Estimates for ideal, clean interfaces

Fm-3m DyH2(111) on P42/mnm CoGa3(100) by ML-predicted r2SCAN+rVV10 -> interfacial work of separation 1.83 J m⁻²
P63/mmc Os(10-10) on Pnma Pt2Ge3(100) by ML-predicted r2SCAN+rVV10 -> interfacial work of separation 3.73 J m⁻²
Ce(111) on Ta3N5(110) (pseudobrookite structure) by ML-predicted r2SCAN+rVV10 (remark: this method failed its lab check) -> interfacial work of separation 2.87 J m⁻²
cubic MgAg (110) grown on hexagonal LiPd (10-11) by ML-predicted r2SCAN+rVV10 -> interfacial work of separation 2.11 J m⁻²